Ba2BiSbO6 in Cmce, (100) surface, from the bulk band edges by ML-r2SCAN → VBM depth below vacuum 5.02 eV